Estimates from a network trained on simulations for materials that may not exist.

When Gd2Nb2O7 (space group P-1, no. 2) is calculated with ML-r2SCAN+U, the mean electron mass is 5.3 m_e. We ran ML-r²SCAN on Ca3Ga2S6 (space group C2/c) and found that its mean electron mass is 0.93 m_e. When CsNdZnTe3 (space group Cmcm, no. 63) is calculated with ML-r2SCAN+rVV10, the mean electron mass is 0.51 m_e. We ran ML-r²SCAN on Be3InGaO6 (space group R3m) and found that its mean electron mass is 0.40 m_e. When CsPOS2 (space group Pnna, no. 52) is calculated with ML-r2SCAN, without spin-orbit coupling, over all directions, the mean electron mass is 1.17 m_e. When Cs2BaZn2Se4 (space group C2/m, no. 12) is calculated with ML-r2SCAN+rVV10, the mean electron mass is 0.30 m_e. When Na2Mn4NiTeO12 (space group P2/m, no. 10) is calculated with ML-r2SCAN+U, the mean electron mass is 3.0 m_e. We ran ML-r²SCAN on In(OH)3 (space group P6_3/m, no. 176) and found that its mean electron mass is 0.38 m_e. When NaScMo2O8 (space group I-4, no. 82) is calculated with ML-r2SCAN+rVV10, without spin-orbit coupling, over all directions, the mean electron mass is 2.21 m_e. We ran ML-r²SCAN on garnet-type Na3Ga3Te2O12 and found that its mean electron mass is 0.36 m_e. We ran ML-r2SCAN+rVV10 on SrLa3SbSe4 (space group Cmc2_1, no. 36) and found that its mean electron mass is 0.50 m_e. We ran ML-r2SCAN+rVV10 on FrRb2Ta3O6F6 (space group Cmcm, no. 63) and found that its mean electron mass is 1.01 m_e. We ran ML-r2SCAN+rVV10 on Na9Pa4Tl3Ni8Te24 (space group Pc, no. 7) and found that its mean electron mass is 3.8 m_e. When KAgFeCl4 (space group P2_1, no. 4) is calculated with ML-r2SCAN+U+rVV10, the mean electron mass is 16.0 m_e. We ran ML-r2SCAN+rVV10 on MnSb4Te7 (space group C2/m, no. 12) and found that its mean electron mass is 0.206 m_e. When Ba2Sr2BeO5 (space group P2_1/m, no. 11) is calculated with ML-r²SCAN, the mean electron mass is 0.75 m_e. We ran ML-r2SCAN+rVV10 on CsK2CaBr5 (space group Immm, no. 71) and found that its mean electron mass is 0.42 m_e. When CsLa2CuS4 (space group Cmcm, no. 63) is calculated with ML-r2SCAN+rVV10, the mean electron mass is 0.75 m_e. When Cs2Li2GeO4 (space group P-1, no. 2) is calculated with ML-r²SCAN, the mean electron mass is 0.44 m_e. When ZnMnSnO4 (space group P4122) is calculated with ML-r2SCAN+U, the mean electron mass is 0.28 m_e. When YCoO3 (space group C2/c, no. 15) is calculated with ML-r2SCAN+U, the mean electron mass is 3.4 m_e. We ran ML-r2SCAN+U on CoIrF6 (space group R-3) and found that its mean electron mass is 15.1 m_e. When CaLaSnRhO6 (space group Pc, no. 7) is calculated with ML-r2SCAN+U, the mean electron mass is 1.83 m_e. We ran ML-r2SCAN+rVV10 on C10H13ClW4O (space group Cc) and found that its mean electron mass is 5.3 m_e.